Surrogate-model predictions for real and hypothetical materials (not first-principles results)

When orthorhombic ScN6Fe (Amm2) is calculated with ML-r²SCAN, the wavelength (dip in reflectance) is 538 nm.

We ran ML-r²SCAN+rVV10 on hexagonal Y2TaTe5 (P6_3/mmc) and found that its permittivity at 633 nm (ε1) is 9.4.

When orthorhombic Sc11Ni4In9 (Cmmm) is calculated with ML-r²SCAN, the reflectance (450 nm) is 49.3 %.

When KBeAs (Pnma) is calculated with ML-r²SCAN, the magnetic moment is 0.000 μB per atom.